Estimated by a model fitted to DFT

- Pnma SrV2O6(100)/P-4m2 CdZnTe2(100) [zincblende (110)] stack: surrogate r2SCAN+rVV10 work per unit area to separate the interface into two free surfaces 0.2 J/m²
- P63/mmc Hf2S(0001) on Ibam Ba2ZnBi2(110): surrogate r2SCAN+rVV10 (remark: this method failed a lab check: work of separation) work per unit area to separate the interface into two free surfaces 1.4 J/m²
- Sr(001) on Ga2O3(0001) (corundum structure): surrogate r2SCAN+rVV10 (remark: this method failed a lab check: a work of adhesion's change between two substrates) reversible work per unit area to separate the interface into two free surfaces 2.4 J/m²
- I4/mmm K2MgH4(001)/Fd-3m Si(100) stack: surrogate r2SCAN+rVV10 work per unit area to separate the interface into two free surfaces 1.1 J/m²
- Pm-3m PdCu3(110) on P63/mmc Re(10-11): surrogate r2SCAN+rVV10 work per unit area to separate the interface into two free surfaces 4.2 J/m²
- RuAl(110)/bismite-structured Bi2O3(−101) stack: surrogate r2SCAN+rVV10 (remark: this method failed a lab check: a work of adhesion's change between two substrates) reversible work per unit area to separate the interface into two free surfaces 1.5 J/m²
- R-3m LiPb(11-20)/P-3m1 MgBe2N2(10-11) stack: surrogate r2SCAN+rVV10 (remark: this method failed a lab check: work of separation) work per unit area to separate the interface into two free surfaces 0.5 J/m²
- P-6m2 ZrTe(10-10)/I4_1/a BaMoO4(112) stack: surrogate r2SCAN+rVV10 (remark: this method failed a lab check: work of separation) work per unit area to separate the interface into two free surfaces 0.5 J/m²
- Pm-3m ScAl3(100)/Pnma NdScO3(101) stack: surrogate r2SCAN+rVV10 (remark: this method failed a lab check: work of separation) work per unit area to separate the interface into two free surfaces 1.8 J/m²
- Pm-3m AuZn(110)/P6_3/mmc La(0001) stack: surrogate r2SCAN+rVV10 work per unit area to separate the interface into two free surfaces 2.6 J/m²
- Fm-3m Ag(111)/I4_1/amd Mo2N(001) stack: surrogate r2SCAN+rVV10 work per unit area to separate the interface into two free surfaces 2.3 J/m²
- Fm-3m VN(100) on I41md TaAs(001): surrogate r2SCAN+rVV10 work per unit area to separate the interface into two free surfaces 3 J/m²